formula  method  remark  reversible work per unit area to separate the interface into two free surfaces [J/m²]
NiAl (110) on top of BaWO4 (101) (scheelite structure)  ML-r²SCAN+rVV10  this method failed a lab check  0.56
Pb (111) on top of V2C (111) (ζ-Fe2N structure)  ML-r²SCAN+rVV10  this method failed a lab check  2.02
CuZn (110) on top of NiGe (210) (MnP structure)  ML-r²SCAN+rVV10  this method failed a lab check  2.36
Pt(111) on Ti2N(101) (anti-rutile structure)  ML-r²SCAN+rVV10  this method failed a lab check  4.48
Sb (0001) on top of C (0001) (graphite structure)  ML-r²SCAN+rVV10  this method failed a lab check  0.29
Os (0001) on top of ThO2 (111) (fluorite structure)  ML-r²SCAN+rVV10  this method failed a lab check  1.35
Cd (0001) on top of BeAl2O4 (101) (olivine structure)  ML-r²SCAN+rVV10  this method failed a lab check  0.67
Pb (001) on top of IrO2 (100) (rutile structure)  ML-r²SCAN+rVV10  this method failed a lab check  1.92
NiAl(110) on MoO2(100) (tugarinovite structure)  ML-r²SCAN+rVV10  this method failed a lab check  1.62
Pt (001) on top of OsO2 (101) (rutile structure)  ML-r²SCAN+rVV10  this method failed a lab check  2.40
Pb (111) on top of GeO2 (100) (rutile structure)  ML-r²SCAN+rVV10  this method failed a lab check  0.42
CuZn (110) on top of Mo-ended MoC (0001) (tungsten carbide structure)  ML-r²SCAN+rVV10  this method failed a lab check  3.81
W (110) on top of C (001) (diamond structure)  ML-r²SCAN+rVV10  this method failed a lab check  4.58
Bi (0001) on top of TiSi-ended Ti5Si3 (10−11) (Mn5Si3 structure)  ML-r²SCAN+rVV10  this method failed a lab check  1.47
CuAu (101) on top of SrO (110) (rock salt structure)  ML-r²SCAN+rVV10  this method failed a lab check  1.27
In(101) on W-ended WC(0001) (tungsten carbide structure)  ML-r²SCAN+rVV10  this method failed a lab check  2.86
Al(111) on LaAlO3(10−10) (rhombohedral perovskite structure)  ML-r²SCAN+rVV10  this method failed a lab check  0.99
W (110) on top of C (111) (diamond structure)  ML-r²SCAN+rVV10  this method failed a lab check  2.99
Cd (0001) on top of Mo2C (110) (ζ-Fe2N structure)  ML-r²SCAN+rVV10  this method failed a lab check  2.43
Pb (111) on top of TaB (111) (CrB structure)  ML-r²SCAN+rVV10  this method failed a lab check  1.82
Rh(111) on Nb-ended Nb2AlC(0001) (211 MAX structure)  ML-r²SCAN+rVV10  this method failed a lab check  6.14
Zn (0001) on top of TiO2 (101) (anatase structure)  ML-r²SCAN+rVV10  this method failed a lab check  0.54
Pd (111) on top of HfN (110) (rock salt structure)  ML-r²SCAN+rVV10  this method failed a lab check  4.25
TiAl (101) on top of TiO2-ended BaTiO3 (001) (cubic perovskite structure)  ML-r²SCAN+rVV10  this method failed a lab check  2.34